SrMg4Bi2O8 (P21/c); ML-r²SCAN; static permittivity 13.7
DyV9Ni3S5 (Fm-3m); ML-r²SCAN; phonon-limited resistivity at 300 K 180 μΩ cm
single-layer bismuth telluride contacted by Td-MoTe2; ML-r²SCAN+rVV10; unrelaxed work of separation 0.25 J/m²
Ti5MoN6 (P4/mmm); ML-r²SCAN; shear modulus 180 GPa
(11-1) Zn5Ge2N6 surface (C2/m); ML-r²SCAN; ionization energy 4.89 eV
Si2BAs (I-42d), temperature: 300; ML-r²SCAN; mean lattice thermal conductivity with one isotope of each element at 300 K by the Boltzmann equation in r2SCAN 106 W/(m K)
Ni3SrW4O16 (P1); ML-HSE; predicted band gap 4.34 eV
RuSe2 (ruthenium diselenide) (Pnnm), V_{Ru} center, in the growth limit that most favours this defect; ML-r²SCAN with HSE06 band edges (remark: further charges may be stable); formation energy with Fermi level in mid gap 0.99 eV